Estimated by a model fitted to DFT

Formula  Method  Remark  W_sep [J/m²]
film of fcc Co (111) on HfIr₃ (100)  estimated r²SCAN+rVV10  -  4.8
film of LaRh₂ (100) on Cu₃NbSe₄ (110)  estimated r²SCAN+rVV10  this method failed a lab check: work of separation  2
film of CaMg₂N₂ (0001) on PtS (100)  estimated r²SCAN+rVV10  -  2.2
film of TiAl₃ (001) on Mo₂B (101)  estimated r²SCAN+rVV10  -  4.4
C2/c Pd5B2(201) on P63/mmc K3As(10-11)  estimated r²SCAN+rVV10  this method failed a lab check: work of separation  1.4
film of Cu₃Sn (021) on Fe₃Al (110)  estimated r²SCAN+rVV10  -  3.2
film of VIr₃ (100) on LaCuO₃ (01-12)  estimated r²SCAN+rVV10  -  5.9
film of SrCaSn (001) on CaCO₃ (0001)  estimated r²SCAN+rVV10  -  1.2
film of TiRu (111) on WSe₂ (0001)  estimated r²SCAN+rVV10  this method failed a lab check: work of separation  1.3
Fm-3m Al(111) on P63/mmc BaAgP(10-10)  estimated r²SCAN+rVV10  this method failed a lab check: work of separation  0.9
film of CaMg₂Bi₂ (0001) on Na₂Se (111)  estimated r²SCAN+rVV10  -  0.9
Fm-3m Cs2GeF6(110) on I-42d AgInS2(101)  estimated r²SCAN+rVV10  -  0.3
film of Ba₂PCl (0001) on SnSe₂ (0001)  estimated r²SCAN+rVV10  -  0.2
film of Mo₃Ge (110) on Bi₂Ru₂O₇ (110)  estimated r²SCAN+rVV10  -  3.9
film of PtCoO₂ (0001) on monoclinic MoO₂ (010)  estimated r²SCAN+rVV10  -  3.6
film of HfN (100) on AlSb (110)  estimated r²SCAN+rVV10  this method failed a lab check: work of separation  1.3
film of CoSi (100) on AlB₂ (10-12)  estimated r²SCAN+rVV10  -  3
film of LiZn (100) on Gd₂BiO₂ (001)  estimated r²SCAN+rVV10  -  1.8
film of Re (0001) on La₂O₂Te (101)  estimated r²SCAN+rVV10  this method failed a lab check: work of separation  0.8
Fm-3m ThN(100) on I-42m Cu2CdSiTe4(110)  estimated r²SCAN+rVV10  this method failed a lab check: work of separation  1.1
I-4 Ni3P(100) on P21/m MoTe2(001)  estimated r²SCAN+rVV10  -  1.2
film of ThSe (100) on PtGeSe (010)  estimated r²SCAN+rVV10  this method failed a lab check: work of separation  1.9
film of NdPdBi (110) on NaHoS₂ (10-14)  estimated r²SCAN+rVV10  -  0.9
Pnma Sr3GeO(100) on F-43m CdS(110)  estimated r²SCAN+rVV10  -  1.6